Estimates from a network trained on simulations for materials that may not exist.

[ML-DFT (r2SCAN)] ZnAg2Si2 (space group P-1, #2): Poisson ratio = 0.350
[ML-DFT (r2SCAN)] GaLu2Ca2 (space group Immm, #71): Poisson ratio = 0.217
[ML-r2SCAN+rVV10] CsUZrTe5 (space group Pmma): Poisson ratio = 0.257
[ML-DFT (r2SCAN)] ZnOs2Ga (space group P4/mmm, #123): Poisson ratio = 0.316
[ML-DFT (r2SCAN)] Mn4P3 (space group Cmcm, #63): Poisson ratio = 0.190
[ML-DFT (r2SCAN)] MgY3Si2 (space group P4/mmm, #123): Poisson ratio = 0.233
[ML-DFT (r2SCAN)] GaCu3Tb3 (space group P21/c, #14): Poisson ratio = 0.365
[ML-DFT (r2SCAN)] Si3AuAl3Ge2 (space group P-62m, #189): Poisson ratio = 0.344
[ML-DFT (r2SCAN)] Ni2DyGe2 (space group I4/mmm, #139): Poisson ratio = 0.317
[ML-DFT (r2SCAN)] C9H7ClO2 (space group P21/c, #14): Poisson ratio = 0.313
[ML-DFT (r2SCAN)] Y4MgAl6Ir3Pd3 (space group P3m1): Poisson ratio = 0.348
[ML-DFT (r2SCAN)] VLaHO2 (space group P4/mmm, #123): Poisson ratio = 0.252